Approximate values from a learned model for materials that may not exist (not first-principles results).

- YBaSi (C2/m): ML-r2SCAN reflectivity at the dip wavelength 37 %
- CuPO4 (C2/c): ML-r2SCAN predicted hydrostatic deformation potential of the gap (dE_g/dlnV) -0.8 eV